# Predictions of a model fitted to DFT for materials that may not exist (not calculations)

Calculations on amorphous AlGeNbLaOx (Al:Ge:Nb:La = 38:27:19:16) with ML-r2SCAN+rVV10 (remark: a learned potential made the glass) yield a material density of 4.42 g/cc.
Calculations on amorphous Si–As–Te (35 at.% Si, 25 at.% As and 40 at.% Te) with ML-r2SCAN+rVV10 (remark: a learned potential made the glass) yield a formation energy E_f of 0.06 eV per atom.
With ML-DFT (r2SCAN), we obtain for BrH2O6P2Rb2Y (P-3m1) (remark: without LO-TO splitting) an ω_max(Γ) of 2527 cm⁻¹.
With ML-r2SCAN+U, we obtain for GeO12Si2W3 (10-1) (P-1) a valence band maximum below the vacuum level of 5.57 eV.
Calculations on Ca2MnGeO7·3H2O (R3) with ML-r2SCAN+rVV10 yield a rigidity modulus of 39.5 GPa.
With ML-r2SCAN+rVV10, we obtain for 1L-MoS2 on a Cu(100) electrode an unrelaxed interfacial cleavage energy of 1.12 J/m2.
With ML-DFT (r2SCAN), we obtain for crystalline MgW in contact with a-SiO2 (remark: a learned potential made the glass) a work of separation with slabs frozen at the interface geometry of 2.04 J/m2.
With ML-DFT (r2SCAN), we obtain for Ti3V in contact with a-SiO2 (remark: a learned potential made the glass; this method failed a lab check) an eWF of 3.75 eV.
With ML-DFT (r2SCAN), we obtain for crystalline ScW in contact with a-Al2O3 (remark: a learned potential made the glass) a work of separation with slabs frozen at the interface geometry of 4.23 J/m2.
With ML-r2SCAN+rVV10, we obtain for H2Mg2O5Si (Cmcm) a conduction-band effective mass of 0.47 mₑ.
With ML-hybrid DFT (HSE06), we obtain for BiGa2S6Y (C2/c) an estimated band gap of 2.56 eV.
Calculations on AlCo3Fe2 (131) (Cmmm) with ML-DFT (r2SCAN) yield a surface energy γ of 2.55 J/m2.